At the ML-r2SCAN level, VIrSi2 in Pmc21, no. 26 shows a bulk resistivity × electron mean free path of 44 ×10⁻¹⁶ Ω m².